Properties predicted by machine learning (not first-principles results).

Compound	Space group	Method	Elastic shear modulus [GPa]
Al3F7O	C2	ML-DFT-r2SCAN	82
MgPdSc	Cmcm	ML-DFT-r2SCAN	32.4